VMn15Mg3O21F7 (space group #160), (02-21)-oriented surface; ML-r²SCAN+U; ionization potential: 4.3 eV
CoC3O4N (space group #61); ML-r²SCAN; m_h: 10 m₀